Values estimated by a neural network for real and hypothetical materials (not simulated directly)

We ran ML-r²SCAN on Y4MgSn8Ir (R-3m) and found that its spectral width of the hyperbolic regime is 0.000 eV.
We ran ML-r²SCAN on CaYPd$_4$Sn$_2$ (R$\bar{3}$m) and found that its spectral width of the hyperbolic regime is 0.000 eV.
When Au2CuAl3 (P3212) is calculated with ML-r²SCAN, the spectral width of the hyperbolic regime is 0.000 eV.
When BaIr2Zn2Pt (Pmmn) is calculated with ML-r²SCAN, the spectral width of the hyperbolic regime is 0.000 eV.